formula; symmetry; functional; result
LuGa3O6; P-1, triclinic; ML-r2SCAN; vibrational free energy F_vib at T = 100 K 67.4 meV/atom
Rb3Cs2GaO4; P21/c, monoclinic; ML-r2SCAN; density ρ 4.70 g/cm3